Output of a DFT surrogate for known or invented materials:

Crystal & Symmetry & Theory & Cohesive energy E$_{c}$ [eV atom⁻¹] \\
\hline
AlFe$_{6}$VZn$_{16}$ & P$\bar{6}$m2, #187 & ML-r2SCAN & 2.50 \\
Ag$_{2}$Al$_{2}$Bi & C2/m, #12 & ML-r2SCAN & 2.91 \\
La$_{2}$STe$_{2}$ & Fddd, #70 & ML-r²SCAN+rVV10 & 5.30 \\
Ag$_{35}$Zr & Imm2, #44 & ML-r2SCAN & 2.92 \\
Ge$_{4}$Li$_{3}$RhSc & Amm2, #38 & ML-r2SCAN & 3.78 \\
Cs$_{2}$In$_{10}$K$_{2}$O$_{17}$ & C2/c, #15 & ML-r2SCAN & 4.19 \\
Rb2CaBr4 & Pbam & ML-r2SCAN & 3.40 \\
IrWZn & P4/nmm, #129 & ML-r2SCAN & 5.71 \\